Estimated by a model fitted to DFT

Within surrogate HSE06, antimony interstitial migration in α-quartz GeO2 (P3121) (+5 charge state) is found to have a migration barrier of 1.75 eV.
Iron interstitial migration in monoclinic HfO2 (P21/c) (+3 charge state) was studied in ML-HSE06, where its migration barrier equals 3.33 eV.